Estimates, from a fitted model

For each compound: ML-estimated average atomic volume [Å³]; ML-estimated melting point [K]; ML-estimated compression modulus [GPa]; ML-estimated thermal conductivity [W/(cm K)]; ML-estimated Debye temperature [kelvins]
Cd₅Si₃: 21 830 64 0.099 262
MnC₁₀SeO₄F₅: 14.6 620 14 0.0248 228
TlGdSiO₄: 15.1 1500 74 0.0163 306
MgCd₄Ni: 19.3 800 69 0.57 222
CdTe2H10C3SCl2: 15.2 460 11 0.0117 177
Sr2PdMn2O8: 12.6 1600 110 0.0235 407
LiFe₂Se₃: 21 1100 29 0.0380 212
BaSrGeO₄: 15.8 1900 80 0.0197 360
Fe₆H₁₂O₁₇SrZn: 8.9 920 100 0.0323 516
RbPH₆NO₄F [Pc]: 11.1 630 21 0.0070 309
Ag₆BiSb: 19.6 860 76 0.266 163
CdPdCl6 [R-3]: 24 600 27 0.0127 198
YMn2Sb2: 25 1500 48 0.0376 248
CeMnGe2: 19.8 1500 90 0.0260 290
FeC₆H₆Cl₂N₂O₂: 12.4 550 15 0.0237 280
HfSbPt: 19.4 1800 150 0.0501 223
LiTl₂SbSe₃: 27 700 21 0.00403 133
Cs₃Ta₃Ge₂O₁₃: 15.7 1600 100 0.0144 354
ZrI₂Cl: 34 820 16 0.0154 137
SrNdGaSi₂O₈: 13.4 1900 100 0.0191 460
LaGe2H4SO8: 11.6 930 62 0.0149 369
SnC₄N₆: 16.1 600 21 0.055 268
Na2Ba2Al2PO4F9: 12.9 1200 64 0.0146 399
CuWH₈C₂N₂O₄: 9.5 590 24 0.0183 300
MgPH₁₂C₃: 10.2 340 12 0.0207 330
Cu13Al4Zr2Nb2O28: 10.5 1600 170 0.0259 507
GdYS₃: 23 1800 79 0.0135 293
Ba₁₃Dy₈Zn₄Pd₄O₃₇: 14.8 1900 130 0.0174 366
Fe₀.₃₆Mn₀.₆₄Al₂O₄: 10.1 1900 200 0.061 697
Dy₀.₉₅Gd₀.₀₅ [P6₃/mmc]: 31 1600 42 0.074 180
Ba₂NaP₃F₂₀: 14.4 580 25 0.0113 254
CoP₂O₇: 11.9 970 57 0.0438 486